{"compound": "Fm-3m CaTe(100)/Pn-3m SiC2N4(111)", "method": "ML-r²SCAN+rVV10", "interfacial dipole [eV]": 0.03}
{"compound": "rhombohedral Ba3W2O9", "space_group": "R-3c", "method": "ML-r2SCAN", "Debye temperature ΘD based on the mean phonon frequency ⟨ω⟩ [K]": 618}
{"compound": "tetragonal Rb4TlS4", "space_group": "P4_2/nmc", "method": "ML-r²SCAN+rVV10 shifted to the HSE06 gap", "Δn (long-wavelength limit)": 0.043}
{"compound": "monoclinic Zn2In3Ga4Cu2Sb", "space_group": "P2_1/m", "method": "ML-r2SCAN", "reflectance at 450 nm [%]": 80.9}
{"compound": "monoclinic TiSb2Se", "space_group": "P2_1/c", "method": "ML-r2SCAN", "transverse sound velocity [km/s]": 2.25}
{"compound": "tetragonal Y2Hf3PdAs4", "space_group": "P-4m2", "method": "ML-r2SCAN", "absorptive part ε2 of the complex permittivity for 633 nm light": 14.3}
{"compound": "CaMgSiO4", "space_group": "Pnma", "method": "ML-r2SCAN", "Debye temperature ΘD based on the mean phonon frequency ⟨ω⟩ [K]": 843}
{"compound": "Ba5Y2Ti2SnO15", "space_group": "I4mm", "method": "ML-r2SCAN", "T_vis of a 10 nm film [%]": 95}
{"compound": "monoclinic RbHSO4", "space_group": "P2_1/c", "method": "ML-r2SCAN", "widest phononic band gap [cm-1]": 1396}
{"compound": "cubic ZnMgCuPd", "space_group": "F-43m", "method": "ML-r2SCAN", "Poisson ratio (ν)": 0.377}
{"compound": "monoclinic GeSnSe3", "space_group": "P2_1/c", "method": "ML-r²SCAN+rVV10", "predicted band-gap deformation potential dE_g/d ln V [eV]": 3.78}
{"compound": "monoclinic RuGeS", "space_group": "P2_1/c", "system": "absolute temperature 300 K", "method": "ML-r2SCAN", "CV per unit volume [MJ/(m³ K)]": 2.30}